Estimated by a model fitted to DFT

BeO(11−20) covered by Pd(001) / estimated r²SCAN+rVV10 (remark: this method failed a lab check: a work of adhesion's change between two substrates) / separation work 0.9 J m-2
MgAg(110) [Pm-3m] deposited on Ti6Ge5(011) [Ibam] / estimated r²SCAN+rVV10 / ideal work of separation (W_sep) 1.9 J m-2
Ni3B(010) [Pnma] deposited on HoMg(100) [Pm-3m] / estimated r²SCAN+rVV10 / ideal work of separation (W_sep) 4 J m-2
In(110) [I4/mmm] deposited on TiPtGe(100) [F-43m] / estimated r²SCAN+rVV10 (remark: this method failed a lab check: work of separation) / ideal work of separation (W_sep) 2 J m-2
NiAs(10-10) [P63/mmc] deposited on K2PtS2(011) [Immm] / estimated r²SCAN+rVV10 (remark: this method failed a lab check: work of separation) / ideal work of separation (W_sep) 0.4 J m-2
P4/mmm PdHg(101) on Pna21 BeSiN2(010) / estimated r²SCAN+rVV10 (remark: this method failed a lab check: work of separation) / ideal work of separation (W_sep) 1.5 J m-2
TiRe(110) [Pm-3m] deposited on BaSnF6(01-12) [R-3] / estimated r²SCAN+rVV10 (remark: this method failed a lab check: work of separation) / ideal work of separation (W_sep) 1.4 J m-2
LaN(100) [Fm-3m] deposited on CuInS2(101) [I-42d] / estimated r²SCAN+rVV10 / ideal work of separation (W_sep) 1 J m-2
RuB2(110) [Pmmn] deposited on La2TiO5(100) [Pnma] / estimated r²SCAN+rVV10 (remark: this method failed a lab check: work of separation) / ideal work of separation (W_sep) 2.1 J m-2
B6As(0001) [R-3m] deposited on V2O5(001) [P21/m] / estimated r²SCAN+rVV10 / ideal work of separation (W_sep) 1.9 J m-2
Ti2AlN(0001) [P63/mmc] deposited on CuCrO2(1-102) [R-3m] / estimated r²SCAN+rVV10 (remark: this method failed a lab check: work of separation) / ideal work of separation (W_sep) 3.9 J m-2
PdCoO2(0001) [R-3m] deposited on RbLuSe2(0001) [R-3m] / estimated r²SCAN+rVV10 (remark: this method failed a lab check: work of separation) / ideal work of separation (W_sep) 1.1 J m-2